Surrogate-model predictions

Formula, Symmetry, System, Method, Remark, Result
4H-carborundum, -, lithium interstitial paired with oxygen replacing carbon, ML-HSE06, shallow levels aren't counted, (+3/+1) charge transition level above the VBM 1.11 eV
tetragonal zirconium oxide (ZrO2), "P42/nmc, no. 137", "cobalt hopping between interstitial positions, tetragonal, q=0", estimated r2SCAN, -, migration barrier 1.58 eV
α-quartz silicon dioxide, -, hydrogen interstitial paired with scandium replacing silicon, ML-estimated HSE06, shallow levels aren't counted, (+1/0) charge transition level above the VBM 0.52 eV
CuAu-type As2GaIn, -, "hydrogen interstitial paired with antimony replacing gallium, an ordered alloy", ML-predicted HSE06, shallow levels aren't counted, (+3/+1) charge transition level above the VBM 0.29 eV